Si0.8Nb0.2O1.917N0.122 glass by ML-r2SCAN+rVV10 (remark: a learned potential made the glass) -> ΔEf -2.80 eV/atom
Ce3FeRb2O12 [No. 12] by ML-r2SCAN meta-GGA -> hole effective mass mh* 5.3 m₀